Estimated by a model fitted to DFT

When Y substituting for Zn adjacent to N occupying one O site in crystalline InGaZnO4, with Ga and Zn ordered in rows is calculated with estimated HSE06, the fixed-charge binding energy (q = +6) is -1.96 eV.
When interstitial H as a nearest neighbour of the Si monovacancy in Si2N2O in Cmc21 is calculated with ML-predicted HSE06 (remark: shallow levels aren't counted), the energy of the +1/0 transition above the valence band top is 1.51 eV.
When a S_Si substitution next to a Fe_i interstitial in diamond cubic Si in Fd-3m is calculated with ML-predicted HSE06, the complex binding energy with E_F at the conduction band's bottom is 0.96 eV.
When substitutional Al on the Ge site as a nearest neighbour of one N atom in an interstitial position in SiGe, ordered as zinc blende (the real alloy is random) is calculated with surrogate HSE06, the complex binding energy for total charge -1 is 0.45 eV.
We ran estimated HSE06 on the K_Ga-Ni_i complex in hexagonal GaN and found that its binding energy (positive if they attract) (K_Ga(-2) + Ni_i(+1) → K_Ga–Ni_i(-1)) is 1.63 eV.
We ran ML-HSE06 on a N_O substitution next to a missing Zr atom in HfZrO4 in Pc (an ordered alloy) and found that its binding energy for N_O(-1) + v_Zr(-4) → N_O–v_Zr(-5) is -0.67 eV.
We ran ML-predicted HSE06 on Pt on the Si sublattice directly beside an extra O atom between lattice sites in 4H-SiC and found that its binding energy of the neutral pair is 1.06 eV.
We ran ML-r2SCAN on Ti migration by the interstitial mechanism in ZrO2 in P42/nmc (tetragonal, charge +2) and found that its diffusion barrier is 2.18 eV.
When interstitial N next to interstitial vanadium (V, which isn't a vacancy) in wurtzite AlN in P63mc is calculated with ML-HSE (remark: shallow levels aren't counted), the (2−/1−) CTL above the VBM is 4.89 eV.
When the Re_Al–V_Al complex with charge -3 in Al2O3 in R-3c (corundum) is calculated with ML-predicted HSE06, the migration enthalpy is 2.78 eV.
When the Co interstitial immediately neighbouring the Y-on-Hf substitution in monoclinic HfO2 in P21/c is calculated with ML-estimated HSE06 (remark: shallow levels aren't counted), the -1/-2 thermodynamic level (from VBM) is 5.3 eV.
We ran ML-estimated r2SCAN on the -1 state of Sb_int in Si3N4 (β-phase) and found that its energy barrier for diffusion (excluding formation) is 0.34 eV.
When a nearest-neighbor pair of a W atom occupying a Ge site and C on the O site in quartz-type GeO2 is calculated with ML-predicted HSE06, the equilibrium binding energy at the conduction band's bottom is 1.21 eV.
When Si on Ga's site next to interstitial K in cubic GaP is calculated with ML-predicted HSE06, the binding energy (positive if they attract) (Si_Ga(+1) + K_i(+1) → Si_Ga–K_i(+2)) is -0.36 eV.
We ran surrogate HSE06 on Mo at a site normally held by Ga directly beside a single Li atom replacing Ga in β-Ga2O3 and found that its binding energy (positive if they attract) (Fermi level at the conduction band's bottom) is 0.11 eV.
When the Sc_Y substitutional defect with one F atom in an interstitial position as its nearest neighbour in bixbyite Y2O3 is calculated with ML-estimated HSE06 (remark: shallow levels aren't counted), the distance of the 0/-1 level below the conduction band is 4.35 eV.
When migration of interstitial Ru in CdTe in F-43m (zinc-blende, charge +4) is calculated with ML-predicted HSE06, the migration enthalpy is 1.27 eV.
We ran surrogate HSE06 on a complex of Be in place of one C atom and an extra, interstitial N atom in diamond (remark: shallow levels aren't counted) and found that its position of the -1/-2 level above the VBM is 5.08 eV.
We ran ML-estimated r2SCAN on Si-site Ta with an adjacent Si vacancy in CoSi2 in Fm-3m (fluorite-type) and found that its migration barrier is 2.13 eV.
We ran ML-HSE06 on Ca on the Zn sublattice directly beside substitutional Li on the Zn site in wurtzite ZnO in P63mc and found that its complex binding energy with E_F at the valence band's top is 0.18 eV.
When the +1 state of I_O bound to a nearest-neighbour O vacancy in SnO2 in P42/mnm (rutile) is calculated with ML-estimated r2SCAN, the kinetic barrier to long-range diffusion is 3.04 eV.
When the nearest-neighbour configuration of C at an interstitial site and substitutional Nb on the W site in 2H-WSe2 is calculated with estimated HSE06, the binding energy with the Fermi level at mid-gap is 1.1 eV.
We ran ML-predicted HSE06 on a complex of carbon at an oxygen site and lutetium on the silicon site in α-quartz SiO2 (remark: shallow levels aren't counted) and found that its -1/-2 level, VBM-referenced is 5.75 eV.
We ran ML-estimated r2SCAN on Nb atom at an interstitial site with charge +3 in zinc-blende InP and found that its kinetic barrier to long-range diffusion is 1.52 eV.